Machine-learning estimates, not calculations

1. P6/mmm YSi2(11-20) grown on Fm-3m Rb2PtCl6(111): ML-estimated r2SCAN+rVV10 (remark: this method failed a lab check: work of separation) work of separation (WoS) 0.58 J/m2